Learned estimates of DFT results for materials that may not exist

ML-HSE06 run on YBaHO2 (#74), (123) facet, from the bulk band edges finished: ionisation energy = 5.32 eV
ML-HSE06 run on AlTlTe2 (#140), (101) facet, from the bulk band edges finished: ionisation energy = 5.11 eV
ML-r2SCAN+rVV10 run on Pb2URbI2Br7 (#140), (101) facet, from the bulk band edges finished: ionisation energy = 6.17 eV
ML-HSE06 run on SrCdF4 (I41/a), (101) surface, from the bulk band edges finished: ionisation energy = 9.04 eV
ML-HSE06 run on glaserite-type V2YbK3O8, (110) facet, from the bulk band edges finished: ionisation energy = 7.64 eV
ML-r2SCAN+U run on CoFeNbPO2F8 (#12), (001) facet, from the bulk band edges finished: ionisation energy = 6.50 eV
ML-r²SCAN run on Fe3Ba2O3Se2 (#55), (100) facet, from the bulk band edges finished: ionisation energy = 3.41 eV
ML-r²SCAN run on Sr2SmNbO6 (P21/c), (100) surface, from the bulk band edges (remark: 4f levels left out) finished: ionisation energy = 6.01 eV
ML-HSE06 run on Sn3Ba2O8 (#11), (010) facet, from the bulk band edges finished: ionisation energy = 6.09 eV
ML-r²SCAN run on RhCaF6 (#148), (10-11) facet, from the bulk band edges finished: ionisation energy = 7.69 eV
ML-HSE06 run on BiMg3LiTe2 (#31), (010) facet, from the bulk band edges finished: ionisation energy = 5.18 eV
ML-r2SCAN+rVV10 run on CaHo4GeS8 (Pnma), (101) surface, from the bulk band edges (remark: 4f levels left out) finished: ionisation energy = 5.54 eV
ML-r²SCAN run on ZnBa2O2F2 (#139), (105) facet, from the bulk band edges finished: ionisation energy = 2.87 eV
ML-r²SCAN run on Na6SiTeH8 (#8), (13-1) facet, from the bulk band edges finished: ionisation energy = 4.08 eV
ML-r²SCAN run on Zr2O(PO4)2 (Cmce), (001) surface, from the bulk band edges finished: ionisation energy = 8.51 eV
ML-r2SCAN+rVV10 run on Cd2Cs4GeSiTe8 (#29), (201) facet, from the bulk band edges finished: ionisation energy = 4.37 eV
ML-r²SCAN run on CdCaLaTiO6 (Pc), (101) surface, from the bulk band edges finished: ionisation energy = 5.60 eV
ML-r²SCAN run on LiLaO2 (I41/amd), (111) surface, from the bulk band edges finished: ionisation energy = 4.49 eV
ML-r²SCAN run on VSrSiAsO8 (#14), (001) facet, from the bulk band edges finished: ionisation energy = 7.68 eV
ML-HSE06 run on Bi2PbO4 (#166), (01-12) facet, from the bulk band edges finished: ionisation energy = 5.17 eV
ML-r²SCAN run on Sr5Ca5Mo4W6O40 (P21/c), (100) surface, from the bulk band edges finished: ionisation energy = 7.31 eV
ML-r²SCAN run on Cu2BaO3 (#65), (131) facet, from the bulk band edges finished: ionisation energy = 4.30 eV
ML-HSE06 run on Gd3LuGe4O14 (R-3m), (10-14) surface, from the bulk band edges finished: ionisation energy = 7.49 eV
ML-HSE06 run on Mg3TiO8B2 (#12), (111) facet, from the bulk band edges finished: ionisation energy = 7.70 eV